Learned estimates of DFT results for real and hypothetical materials:

crystal & space group & functional & direct absorption coefficient at 589 nm [per μm] \\
\hline
InAg2B3S7 & I-4 & ML-r2SCAN shifted to the HSE06 gap & 0.0 \\